Machine-learning estimates, not calculations

surrogate r²SCAN+rVV10 run on tetragonal V3B2 (110) covered by hexagonal LaZn5 (10-10) finished: W_sep = 3.68 J m-2
surrogate r²SCAN+rVV10 run on Amm2 BaTiO3(100) on Pa-3 PtP2(100) finished: W_sep = 1.45 J m-2
surrogate r²SCAN+rVV10 run on tetragonal BaWO4 (001) covered by cubic ZrIr3 (100) (remark: this method failed a lab check: work of separation) finished: W_sep = 1.68 J m-2
surrogate r²SCAN+rVV10 run on cubic LaP (100) covered by tetragonal Ta2Ni (110) (remark: this method failed a lab check: work of separation) finished: W_sep = 2.91 J m-2
surrogate r²SCAN+rVV10 run on orthorhombic Ir3Si4 (100) covered by tetragonal NbP (103) finished: W_sep = 2.5 J m-2
surrogate r²SCAN+rVV10 run on tetragonal TaAs (101) covered by hexagonal NiAs (10-11) finished: W_sep = 3.46 J m-2
surrogate r²SCAN+rVV10 run on cubic Ir3Ge7 (100) covered by L10 MnPt (001) finished: W_sep = 3.05 J m-2
surrogate r²SCAN+rVV10 run on cubic TiIr3 (111) covered by hexagonal Ni3N (0001) finished: W_sep = 5.32 J m-2